According to ML-r2SCAN meta-GGA, the (130) surface of Tm<sub>2</sub>SrO<sub>4</sub> (Cmcm, no. 63) (remark: 4f levels left out) has an ionization potential of 4.34 eV.
At the ML-r2SCAN meta-GGA level, disodium peroxide (Na<sub>2</sub>O<sub>2</sub>) (P-6m2, no. 187) shows a static dielectric constant of 5.97.
At the ML-r²SCAN+rVV10 with HSE06 band edges level, the Cd (10-10)–monolayer InSe interface (remark: this method failed a lab check) shows an electron barrier of 0.14 eV.
At the ML model of a dielectric-dependent hybrid with spin–orbit coupling level, the BaTiO<sub>3</sub>/La<sub>0.5</sub>Y<sub>0.5</sub>ScO<sub>3</sub> heterojunction, strained to SrTiO<sub>3</sub> (001) (remark: this method failed a lab check) shows an electron barrier from the first layer into the second of 2.92 eV.